A fitted model's guesses for possibly hypothetical materials (not first-principles results)

Calculations on 3C-SiC (100) with a ScCu overlayer with ML-r²SCAN with HSE06 band edges (remark: this method failed a lab check) yield a Schottky barrier Φn of 0.2 eV.
Calculations on BaSi on diamond(110) with ML-r²SCAN with HSE06 band edges (remark: this method failed a lab check) yield a Schottky barrier Φn of 3.9 eV.
With ML-r²SCAN with HSE06 band edges, we obtain for AlGaN2 (000-1) with a CaGe2 overlayer (remark: this method failed a lab check) a Schottky barrier Φn of 2.5 eV.
Calculations on InGaAs2 (001) with a Rh3Se8 overlayer with ML-r²SCAN with HSE06 band edges (remark: this method failed a lab check) yield a Schottky barrier Φn of 0.0 eV.
Calculations on ZnS (110) with an OsB2 overlayer with ML-r²SCAN with HSE06 band edges (remark: this method failed a lab check) yield a Schottky barrier Φn of 1.3 eV.
Calculations on ZnO (0001) with a Nb3Ga overlayer with ML-r²SCAN with HSE06 band edges (remark: this method failed a lab check) yield a Schottky barrier Φn of -0.6 eV.
Calculations on Zr2Pd on Si(111) with ML-r²SCAN with HSE06 band edges (remark: this method failed a lab check) yield a Schottky barrier Φn of 0.3 eV.
With ML-r²SCAN with HSE06 band edges, we obtain for CdTe (001) with a TaSn2 overlayer (remark: this method failed a lab check) a Schottky barrier Φn of 0.5 eV.
Calculations on In2AsP (110) with a Hf2Ni overlayer with ML-r²SCAN with HSE06 band edges (remark: this method failed a lab check) yield a Schottky barrier Φn of -0.1 eV.
Calculations on TiAl on β-Ga2O3(001) with ML-r²SCAN with HSE06 band edges (remark: this method failed a lab check) yield a Schottky barrier Φn of -0.1 eV.
With ML-r²SCAN with HSE06 band edges, we obtain for YIn on InGaP2(001) (remark: this method failed a lab check) a Schottky barrier Φn of 0.5 eV.
Calculations on Ge (100) with an YCo5 overlayer with ML-r²SCAN with HSE06 band edges (remark: this method failed a lab check) yield a Schottky barrier Φn of 0.4 eV.
Calculations on Ge (111) with a HfRh3 overlayer with ML-r²SCAN with HSE06 band edges (remark: this method failed a lab check) yield a Schottky barrier Φn of 0.6 eV.
With ML-r²SCAN with HSE06 band edges, we obtain for MoSi2 on O-terminated diamond(001) (remark: this method failed a lab check) a Schottky barrier Φn of 3.1 eV.
Calculations on InAlP2 (001) with a ScB2 overlayer with ML-r²SCAN with HSE06 band edges (remark: this method failed a lab check) yield a Schottky barrier Φn of 0.9 eV.
With ML-r²SCAN with HSE06 band edges, we obtain for c-BN (001) with a CoIn3 overlayer (remark: this method failed a lab check) a Schottky barrier Φn of 3.1 eV.
With ML-r²SCAN with HSE06 band edges, we obtain for O-terminated diamond (100) with a ScPt overlayer (remark: this method failed a lab check) a Schottky barrier Φn of 3.8 eV.
Calculations on Si (100) with an AgZn overlayer with ML-r²SCAN with HSE06 band edges (remark: this method failed a lab check) yield a Schottky barrier Φn of 0.6 eV.
Calculations on Ti3Pd5 on Si(110) with ML-r²SCAN with HSE06 band edges (remark: this method failed a lab check) yield a Schottky barrier Φn of 0.5 eV.
With ML-r²SCAN with HSE06 band edges, we obtain for AlN (000-1) with a Zr2Ga overlayer (remark: this method failed a lab check) a Schottky barrier Φn of 1.7 eV.
Calculations on Hf5Si3 on ZnS(001) with ML-r²SCAN with HSE06 band edges (remark: this method failed a lab check) yield a Schottky barrier Φn of 1.0 eV.
Calculations on Au5Sn on AlP(001) with ML-r²SCAN with HSE06 band edges (remark: this method failed a lab check) yield a Schottky barrier Φn of 0.9 eV.
Calculations on β-Ga2O3 (001) with a Nb overlayer with ML-r²SCAN with HSE06 band edges (remark: this method failed a lab check) yield a Schottky barrier Φn of 0.0 eV.
With ML-r²SCAN with HSE06 band edges, we obtain for RhSn on 6H-SiC(000-1) (remark: this method failed a lab check) a Schottky barrier Φn of 1.1 eV.
Calculations on β-Ga2O3 (001) with a VNi2 overlayer with ML-r²SCAN with HSE06 band edges (remark: this method failed a lab check) yield a Schottky barrier Φn of 0.2 eV.
With ML-r²SCAN with HSE06 band edges, we obtain for GaN (10-10) with a ScPt3 overlayer (remark: this method failed a lab check) a Schottky barrier Φn of 1.0 eV.
Calculations on GaSb (100) with an YIr overlayer with ML-r²SCAN with HSE06 band edges (remark: this method failed a lab check) yield a Schottky barrier Φn of 0.1 eV.
With ML-r²SCAN with HSE06 band edges, we obtain for TiAl on AlGaN2(0001) (remark: this method failed a lab check) a Schottky barrier Φn of 1.3 eV.
With ML-r²SCAN with HSE06 band edges, we obtain for GaP (100) with a FeZn13 overlayer (remark: this method failed a lab check) a Schottky barrier Φn of 1.2 eV.
Calculations on O-terminated diamond (111) with an ErZn12 overlayer with ML-r²SCAN with HSE06 band edges (remark: this method failed a lab check; 4f levels left out) yield a Schottky barrier Φn of 4.3 eV.
Calculations on CdTe (001) with a Hf4CuSi4 overlayer with ML-r²SCAN with HSE06 band edges (remark: this method failed a lab check) yield a Schottky barrier Φn of 0.5 eV.
Calculations on CdS (10-10) with a TiC overlayer with ML-r²SCAN with HSE06 band edges (remark: this method failed a lab check) yield a Schottky barrier Φn of 0.1 eV.